Machine-learning estimates for materials that may not exist (not first-principles results):

ML-DFT (r2SCAN) gives BaCu9Au4 in I4/mcm a spin polarisation at Fermi level of 0 %.

ML-r²SCAN shifted to the HSE06 gap + spin-orbit coupling gives SrBa₂Po₃ in Immm a refractive index at 589 nm (along c) of 3.03.

ML-r²SCAN+U gives NaCoBiF₆ in P3̄1c a distance to the next valence band of its spin of 0.002 eV.

ML-DFT (r2SCAN) gives Al2CuNi3Ag16 in P42/mmc a width of hyperbolic range of 0.000 eV.

ML-DFT (r2SCAN) gives Al₁₂Cu₁₂Ge₅W₂S₂₂ in P4̄b2 a Young's modulus of 100 GPa.

ML-r²SCAN + spin-orbit coupling predicts that Na₄Ge₂Se₅ in P1̄ has a r2SCAN gap with the coupling of 2.13 eV.

ML-DFT (r2SCAN) gives MgCuF₄ in Pnc2 an electron mass (along c) of 17.4 m_e.

ML-DFT (r2SCAN) predicts that LaAu7Ge2 in I-42m has a resistivity times mean free path along worst axis of 26.1 ×10⁻¹⁶ Ω m².

ML-DFT (r2SCAN) gives Sm₅Ge₃C in P6₃/mcm a states at the Fermi level of 0.87 per eV per atom.

ML-DFT (r2SCAN) gives MnSc₂AlS₆ in C2/c a vibrational free energy (100 K) of 40.3 meV/atom.

ML-r²SCAN+U predicts that Li₂CoGaF₈ in Cmmm has a widest phonon gap of 0 cm-1.

ML-DFT (r2SCAN) gives Cr₈Co₃Ni₄Rh in Pmmm a least unscreened plasma energy over polarisations of 2.76 eV.

ML-r²SCAN+U gives Zr₇WMo₈O₃₂ in I4̄ a lead of parallel spins over the best other order of 3 meV per magnetic atom.

ML-r²SCAN+rVV10 gives MoSi₂(001) with a CuPd(110) overlayer (remark: this method failed a lab check) a contact angle of 21 degrees.

ML-DFT (r2SCAN) gives LaCeAg₂O₂Te₂ in P4mm a hole mass (in the ab plane) of 12.3 m_e.

ML-DFT (r2SCAN) gives Pd₂AuSi₄ in R3̄m an interband ε2 (1.25 eV) of 22.4.